{"compound": "interface of GaP₀.₆₂₅As₀.₃₇₅ with AlP on GaP(110)", "method": "ML-HSE06 with spin–orbit coupling", "estimated first layer's gap [eV]": 1.7}
{"compound": "In0.125Al0.75Ga0.125As/In0.1875Al0.8125P on GaAs(110)", "method": "ML-HSE06 with spin–orbit coupling", "estimated first layer's gap [eV]": 1.8}
{"compound": "Al0.625Ga0.375As0.375P0.625/GaAs0.625P0.375 on GaAs(001)", "method": "ML-HSE06 with spin–orbit coupling", "estimated first layer's gap [eV]": 1.8}
{"compound": "interface of Ge with Ge₀.₀₃₁₂₅Si₀.₉₆₈₇₅ on Si₀.₂₅Ge₀.₇₅(001)", "method": "ML-HSE06 with spin–orbit coupling", "estimated first layer's gap [eV]": 0.7}
{"compound": "interface of Mg₀.₀₆₂₅Zn₀.₉₃₇₅Se with Al₀.₁₂₅In₀.₈₇₅P on InP(001)", "method": "ML-HSE06 with spin–orbit coupling", "estimated first layer's gap [eV]": 2.0}
{"compound": "interface of In₀.₁₈₇₅Al₀.₁₂₅Ga₀.₆₈₇₅As₀.₇₅P₀.₂₅ with Ga₀.₅In₀.₅As on In₀.₀₆₂₅Ga₀.₉₃₇₅As(001)", "method": "ML-HSE06 with spin–orbit coupling", "estimated first layer's gap [eV]": 1.5}
{"compound": "interface of Cd₀.₆₈₇₅Hg₀.₃₁₂₅Te with InSb on CdTe(001)", "method": "ML-HSE06 with spin–orbit coupling", "estimated first layer's gap [eV]": 0.7}
{"compound": "interface of GaN with Zn₀.₉₃₇₅Cd₀.₀₆₂₅O on GaN(101̄0)", "method": "ML-HSE06 with spin–orbit coupling", "estimated first layer's gap [eV]": 3.1}
{"compound": "interface of Ge with Ge₀.₉₆₈₇₅Si₀.₀₃₁₂₅ on GaAs(001)", "method": "ML-HSE06 with spin–orbit coupling", "estimated first layer's gap [eV]": 0.7}
{"compound": "interface of Ge with Al₀.₅₆₂₅Ga₀.₄₃₇₅As₀.₂₅Sb₀.₇₅ on InP(001)", "method": "ML-HSE06 with spin–orbit coupling", "estimated first layer's gap [eV]": 0.29}
{"compound": "interface of In₀.₃₇₅Al₀.₆₂₅As₀.₅₆₂₅Sb₀.₄₃₇₅ with In₀.₁₈₇₅Al₀.₇₅Ga₀.₀₆₂₅As₀.₆₈₇₅Sb₀.₃₁₂₅ on In₀.₁₂₅Al₀.₈₇₅Sb(001)", "method": "ML-HSE06 with spin–orbit coupling", "estimated first layer's gap [eV]": 0.9}
{"compound": "Si0.125Ge0.875/Si0.96875Ge0.03125 on GaAs(001)", "method": "ML-HSE06 with spin–orbit coupling", "estimated first layer's gap [eV]": 0.8}